amorphous Ge-Y-Sc-O (cation ratio Ge:Y:Sc = 80:10:10) was studied in ML-DFT-HSE06 (remark: a learned potential made the glass), where its predicted E_gap (incl. tail states) equals 4.7 eV.
the tetragonal Nb3B2(111)/cubic BaO(100) contact, coincidence cell 2 was studied in ML-r²SCAN+rVV10 with HSE06 band edges (remark: this method failed a lab check), where its electron Schottky barrier equals 0.2 eV.
a CaDyAlO4(110) slab (I4mm) was studied in an ML model of the study of adsorption in HSE06 (starting from r²SCAN's structures), where its ΔE_ads(OH) at the HSE06 level equals 0.6 eV.
Within ML-DFT-r2SCAN, Li4Ga9Bi3S20 (C2/m) is found to have an ion-clamped dielectric constant (r²SCAN) of 6.1.
Y4RhPd15 (Pmmm) was studied in ML-DFT-r2SCAN, where its B0 equals 147 GPa.
Zr8Cu (I4/mmm) was studied in ML-DFT-r2SCAN, where its B0 equals 93 GPa.
Within ML-DFT-HSE06, the (102) surface of Gd3OsO7 (Amm2) (from the bulk band edges) is found to have an ionisation energy of 6.4 eV.
the β-AlGaO3/β-Al2O3 heterojunction grown on β-AlIn0.5Ga0.5O3(010) was studied in an ML model of a dielectric-dependent hybrid + SOC (remark: this method failed a lab check), where its valence band offset Ev(β-AlGaO3) − Ev(β-Al2O3) equals 0.2 eV.